RbAuSe (Cmcm, no. 63)
functional: ML-r²SCAN+rVV10
mean electron mass: 0.42 electron masses

C6H15NO2 (P-1, no. 2), (100) slab
functional: ML-r²SCAN+rVV10
surface energy: 0.14 J/m²

cubic C(111) grown on Sr3GaN3(0001)
functional: ML-r²SCAN+rVV10 with HSE06 band edges
valence offset (film less substrate): 0.00 eV

amorphous Mg51H47N2 at 2.162 g/cm³
functional: ML-r²SCAN+rVV10
remark: a learned potential made the glass
formation energy: -0.22 eV/atom